# A fitted model's guesses for materials that may not exist

[ML-r2SCAN shifted to the HSE06 gap] As6CO27Sr10 (P1): direct-transition absorption onset at α = 10 × 10⁴ cm⁻¹ = 7.04 eV
[ML-r2SCAN+rVV10 shifted to the HSE06 gap] AgInSe2 (I-42d): direct-transition absorption onset at α = 10 × 10⁴ cm⁻¹ = 2.34 eV
[ML-r2SCAN+U+rVV10 shifted to the HSE06 gap] Br6LaLiRb2 (C2/m): direct-transition absorption onset at α = 10 × 10⁴ cm⁻¹ = 5.76 eV
[ML-r2SCAN shifted to the HSE06 gap] F6Rb2Sr (I4/mmm): direct-transition absorption onset at α = 10 × 10⁴ cm⁻¹ = 3.28 eV
[ML-r2SCAN+rVV10 shifted to the HSE06 gap] CsMgSe3Y (Cmcm): direct-transition absorption onset at α = 10 × 10⁴ cm⁻¹ = 3.88 eV
[ML-r2SCAN+rVV10 shifted to the HSE06 gap] BrF2RbSe (Pmma): direct-transition absorption onset at α = 10 × 10⁴ cm⁻¹ = 3.92 eV
[ML-r2SCAN shifted to the HSE06 gap] CuF4Rb (I-4): direct-transition absorption onset at α = 10 × 10⁴ cm⁻¹ = 3.98 eV
[ML-r2SCAN shifted to the HSE06 gap] Cs3O12S3Yb (Cc): direct-transition absorption onset at α = 10 × 10⁴ cm⁻¹ = 5.97 eV